ML-DFT (r2SCAN) predicts that K2CsInP2 in Ibam has an electronic permittivity by r2SCAN of 5.87.
an ML model of the study of adsorption in HSE06+D4 (starting from r2SCAN's structures) gives Pt3NiSi4(10-1) in P2_1/m, No. 11 an adsorption energy of H by HSE06+D4 of -0.97 eV.